Learned estimates of DFT results:

We ran ML-r2SCAN on Ca3Ru4Sn4 [I-43m] and found that its imaginary dielectric function ε2(633 nm) is 11.3.